Estimates for ideal, clean interfaces

R-3 MgPSe3(0001) on Fm-3m CeO2(111)
functional: ML-r²SCAN+rVV10
interfacial work of separation: 0.6 J m-2

film of Cs(110) (Im3̄m) on AlSb(110) (F4̄3m)
functional: ML-r²SCAN+rVV10
remark: this method failed a lab check: work of separation
interfacial work of separation: 0.7 J m-2

film of Ti₅Si₃(101̄0) (P6₃/mcm) on YCo₅(101̄0) (P6/mmm)
functional: ML-r²SCAN+rVV10
interfacial work of separation: 4.9 J m-2

film of Ni₃S₂(011̄2) (R32) on Ba₃P₄(010) (Fdd2)
functional: ML-r²SCAN+rVV10
remark: this method failed a lab check: work of separation
interfacial work of separation: 1.5 J m-2